Estimates, from a fitted model

ML-estimated band gap [electron volts]:
K3Na4B7O14 (P3_121): 5.6
K3CrClO4 (P4/nmm): 3.0
HoFe0.96Mn0.04O3: 2.0
YPb6ClO7: 2.7
Nd2OsS5: 0.9
Cs5Ag2I7: 4.0
Ge2Sb2O2Se3: 1.4
NaInS1.72Se0.28: 2.8